ML estimates for real and hypothetical materials.

Within ML-DFT-r2SCAN, the (001) Y2Ba4O7 surface [#14] is found to have an IP of 3.80 eV.
Within ML-DFT-r2SCAN, Tc3Al on an a-HfO2 substrate (remark: a learned potential made the glass; this method failed a lab check) is found to have an effective work function of 3.95 eV.
the (10-2) Ag6MgIn3 surface [#11] was studied in ML-DFT-r2SCAN, where its surface energy γ equals 0.67 J m-2.
An Al_Ge center in RuGe [#198] was studied in ML-r2SCAN with HSE06 band edges (remark: further charges may be stable), where its (0/-1) charge transition level above the VBM equals 0.00 eV.